Wherever a method is named below, the value is a machine-learned estimate of what it would give, not a calculation or measurement. Some random noise has been added.

ML-predicted HSE | the C–O complex (C_i–O_i) in zinc blende SiGe (ordered alloy structure) | binding energy Eb for neutral defects (isolated defects minus complex) | 0.6 eV
For the silver adatom adjacent to one zinc atom adsorbed on the sheet in ML MoTe2, ML-predicted HSE gives the neutral-state binding energy as about 2.0 eV.
[ML-predicted r²SCAN] The relaxed separation work (lower of the values for leaving the impurity on the film or on the substrate) for the Y (0001)-on-ZrO2 (001) (tetragonal zirconia type) interface carrying boron at an areal density of 7.0 nm^-2 (remark: not checked against measurements) is 1.40 J/m^2.
The table lists the ML-predicted r²SCAN segregation energy (energy change on moving the dopant from inside the semiconductor to its most stable interface site) for the Ga_Si substitutional defect at the junction of ZrGe and Si (100) (remark: an idealized interface) as about -0.93 eV.
For the Mn(Ge)–Mo(Ge) complex in Ge, the Eb (energy cost of separating the pair) for neutral defects at the ML-predicted HSE level of theory is about 1.9 eV.
[ML-predicted HSE] The binding energy (positive if they attract) (between neutral defects) for a F interstitial defect next to Ba at the B position (F_i–Ba_B) in h-BN (P63/mmc, hexagonal) is 1.61 eV.
For a film of Mo (110) on berlinite-type AlPO4 (10-12) with a sheet density of 1.2e15 nitrogen atoms per cm² at the interface (remark: this method failed a lab check: a work of adhesion's change between two substrates), the film-substrate work of separation (including relaxation, with the impurity remaining on the surface where it is more stable) at the ML-predicted r2SCAN+rVV10 level of theory is about 1.0 J/m^2.
The ML-predicted HSE functional places the binding energy Eb (positive = bound) for neutral defects for Mg on N's site next to Mn on Si's site in Si2N2O (Cmc21) at 2.2 eV.
Turning to the TiGa3/Si (100) interface with the titanium interstitial (remark: an idealized interface), the ML-predicted r²SCAN dopant segregation energy amounts to -2.0 eV.
We report the ML-predicted HSE binding energy for neutral defects (energy released on pairing) for Bi on O's site next to Ga on Si's site in Si2N2O (Cmc21) as 2.00 eV.
Evaluating the E_bind (energy cost of separating the pair) for neutral defects for a Fe–S defect pair (Fe_Ge–S_i) in diamond-cubic germanium with ML-predicted HSE gives about 1.3 eV.
